ML-r2SCAN+rVV10 predicts that monolayer MoSSe (Se side down) on Nb2CS2 has an unrelaxed work of separation W<sub>sep</sub> of 0.36 J/m². ML-r2SCAN+rVV10 gives single-layer GaTe supported on Ta(110) an unrelaxed work of separation W<sub>sep</sub> of 1.58 J/m².